formula & space group & functional & average ħω_LO [meV] \\
\hline
TiNBr & No. 166 & ML-r2SCAN+rVV10 and r2SCAN & 62.8 \\
Hg3O2Cl2 & No. 199 & ML-r²SCAN & 24.1 \\